ML estimates for possibly hypothetical materials

Calculations on tetragonal As₄Ga₂SiZn in I4̄ with ML-HSE yield a predicted bandgap of 1.66 eV.
Calculations on orthorhombic Ge₂MgN₂Sr₂ in Pbam with ML-HSE yield a predicted bandgap of 0.00 eV.
With ML-HSE, we obtain for hexagonal Os₂PbSeSi₃ in P6₃ a predicted bandgap of 0.70 eV.
Calculations on monoclinic BaCu₂S₃Sr in P2₁ with ML-DD-RSH-CAM with spin-orbit coupling yield a predicted bandgap of 2.89 eV.
Calculations on orthorhombic BiO₆Pd₃ in Cmmm with ML-HSE yield a predicted bandgap of 0.00 eV.
Calculations on orthorhombic Cl₄Cu₂LiRb in I222 with ML-HSE yield a predicted bandgap of 3.85 eV.
Calculations on Al5SnBi3O14 in P63/m with ML-HSE06+D3 yield a predicted bandgap of 4.27 eV.
With ML-HSE, we obtain for trigonal Mg₃Nb₃O₁₁Ta₃ in P3m1 a predicted bandgap of 1.24 eV.
With ML-HSE, we obtain for rhombohedral AmRbSe₂ in R3̄m a predicted bandgap of 0.92 eV.
With ML-HSE, we obtain for Mg3Ni2O5 in P42/ncm a predicted bandgap of 4.67 eV.
Calculations on orthorhombic In₅P₃S₃ in Pmm2 with ML-G0W0 with spin-orbit coupling yield a predicted bandgap of 1.78 eV.
Calculations on triclinic Lu₃H₃₀C₁₆S₂N₃O₆ in P1̄ with ML-HSE yield a predicted bandgap of 4.57 eV.
With ML-HSE, we obtain for SrCaSiO4 in P21/c a predicted bandgap of 6.41 eV.
With ML-G0W0 with spin-orbit coupling, we obtain for GaB2N3 in Cmc21 a predicted bandgap of 6.16 eV.
Calculations on monoclinic BaF₁₅La₃Ra₂ in C2/m with ML-HSE yield a predicted bandgap of 8.89 eV.
With ML-HSE06 with spin-orbit coupling, we obtain for HgZn4Se5 in R3m a predicted bandgap of 1.35 eV.
With ML-HSE, we obtain for SiSbMoSe3S2 in C2/c a predicted bandgap of 1.55 eV.
Calculations on trigonal GeInTe₃ in P3̄1m with ML-HSE06+D3 yield a predicted bandgap of 0.91 eV.
Calculations on Sr3ZnTiO6 in C2/c with ML-HSE yield a predicted bandgap of 4.67 eV.
Calculations on Ba9Sc2Si6O24 in R-3 with ML-G0W0 with spin-orbit coupling yield a predicted bandgap of 7.31 eV.
With ML-HSE, we obtain for monoclinic Ca₂FeHO₉V₂ in P2₁/m a predicted bandgap of 3.66 eV.
Calculations on monoclinic As₈SbSe₄Te₃Y₁₆ in C2/m with ML-HSE yield a predicted bandgap of 0.00 eV.
With ML-DD-RSH-CAM with spin-orbit coupling, we obtain for monoclinic BBiGaO₆Y in P2₁ a predicted bandgap of 5.10 eV.
With ML-GW (G0W0 from r2SCAN), we obtain for monoclinic O₄WZn₂ in C2/c a predicted bandgap of 2.04 eV.